| formula | theory | remark | work of adhesion [J/m^2] |
|---|---|---|---|
| bilayer of Th₂Cl₅ | ML-r2SCAN+rVV10 | this method failed a lab check | 0.24 |